Machine-learning estimates, not calculations

With ML-estimated HSE06, we obtain for N on C's site next to Sn on Si's site in 4H-SiC (space group P63mc) a binding energy E<sub>b</sub> (positive if bound) for E<sub>F</sub> = E<sub>v</sub> + E<sub>g</sub>/2 of 0.15 eV. Calculations on a C–Cr defect pair (C<sub>N</sub>–Cr<sub>i</sub>) in wurtzite GaN (space group P6<sub>3</sub>mc) with surrogate HSE06 yield a binding energy E<sub>b</sub> (positive if bound) for C<sub>N</sub><sup>1-</sup> + Cr<sub>i</sub><sup>2+</sup> -> (C<sub>N</sub>-Cr<sub>i</sub>)<sup>1+</sup> of 1.79 eV. With ML-HSE06, we obtain for Be on Hf's site next to interstitial Cr in monoclinic HfO2 (space group P21/c) a binding energy E<sub>b</sub> (positive if bound) for neutral pair from neutral constituents of 6.46 eV. With ML-estimated HSE06, we obtain for interstitial Co next to interstitial Cr in diamond cubic Si (space group Fd-3m) a binding energy E<sub>b</sub> (positive if bound) for Co<sub>i</sub><sup>1+</sup> + Cr<sub>i</sub><sup>1+</sup> -> (Co<sub>i</sub>-Cr<sub>i</sub>)<sup>2+</sup> of -0.09 eV.